Calculated results with some random noise added

o-HfO2 [Pca2_1, no. 29], Sc–Zr complex (Sc_Hf–Zr_Hf)
functional: approximate HSE06
complex binding energy (isolated defects minus complex) for Sc_Hf⁻¹ + Zr_Hf⁰ → (Sc_Hf-Zr_Hf)⁻¹: 0.1 eV

corundum (Al2O3), Ti–Y complex (Ti_Al–Y_Al)
functional: approximate HSE06
complex binding energy (isolated defects minus complex) for Ti_Al⁺¹ + Y_Al⁺¹ → (Ti_Al-Y_Al)⁺²: -0.75 eV

4H-SiC, Ti–N complex (Ti_Si–N_i)
functional: approximate HSE06
remark: Ti_Si–N_i can rearrange into a lower defect; N_i can rearrange into a lower defect
complex binding energy (isolated defects minus complex) for Ti_Si⁰ + N_i⁺² → (Ti_Si-N_i)⁺²: 0.7 eV

diamond cubic Si [Fd-3m], Sb on Si's site next to interstitial Ni
functional: approximate HSE06
complex binding energy (isolated defects minus complex) for neutral pair from neutral constituents: -0.44 eV